Output of a DFT surrogate for known or invented materials:

When Sb65S35 glass is calculated with ML-r²SCAN+rVV10 (remark: a learned potential made the glass), the average number of nearest neighbors per atom is 2.8.
We ran ML-r²SCAN+rVV10 on Se38As26Ga19Sb17 glass (remark: a learned potential made the glass) and found that its average number of nearest neighbors per atom is 3.0.
We ran ML-r²SCAN+rVV10 on amorphous Ge12Te69S19 (remark: a learned potential made the glass) and found that its average number of nearest neighbors per atom is 2.4.
When amorphous Si62S21Te17 is calculated with ML-r²SCAN+rVV10 (remark: a learned potential made the glass), the average number of nearest neighbors per atom is 3.3.